Machine-learning estimates for real and hypothetical materials

rhombohedral Cs8Au4HCl3 in R-3m
functional: ML-r2SCAN and r2SCAN+rVV10
static dielectric constant: 6.9